Sn2YAgS4 (P2/m) | ML-r2SCAN | electron effective mass 0.38 mₑ
SbSi2As9Te3Se3 (R3) | ML-r2SCAN | electron effective mass 0.52 mₑ
Tl2ZrI2Br4 (C2/m) | ML-r2SCAN+rVV10 | electron effective mass 1.62 mₑ
Mn2InSbO6 (P-1) | ML-r2SCAN+U | electron effective mass 0.31 mₑ
KNa3Ru2Se6 (P1) | ML-r2SCAN | electron effective mass 2.9 mₑ
Sn7H7BrF40 (P1) | ML-r2SCAN+rVV10 | electron effective mass 8.5 mₑ
Fe3(S2)4(PS4)2 (P-1) | ML-r2SCAN+U+rVV10 | electron effective mass 7.9 mₑ
AgScSe2 (P41212), carriers: electrons | ML-HSE06 with spin-orbit coupling where it matters | electron effective mass 0.98 mₑ
BaSrSn4Cl2F10 (R3) | ML-r2SCAN | electron effective mass 1.04 mₑ
NO2F (Aea2) | ML-r2SCAN+rVV10 | electron effective mass 3.4 mₑ
Ag5Bi2F12 (C2/m) | ML-r2SCAN+U | electron effective mass 13.7 mₑ
Ca5Mg6As6O18 (R-3) | ML-r2SCAN | electron effective mass 2.25 mₑ